Estimates, from a fitted model

Columns: ML-estimated formation enthalpy [eV atom⁻¹]; ML-estimated θ_D [kelvins]
Ca<sub>0.12</sub>Zn<sub>0.88</sub>O: -1.96 395
In<sub>3</sub>ClO<sub>4</sub>: -1.81 334
Br3Cl6H2KW: -0.94 135
Be<sub>3</sub>Fe<sub>6</sub>GeTe<sub>13</sub>: -0.26 197
P2<sub>1</sub> V<sub>2</sub>IrO<sub>7</sub>: -1.85 328
P6<sub>3</sub>/mmc Lu<sub>0.05</sub>Tm<sub>0.95</sub>: -0.10 193
La1.8Dy0.2C2.949: -0.36 354
La<sub>3</sub>Fe<sub>5</sub>O<sub>12</sub>: -2.56 460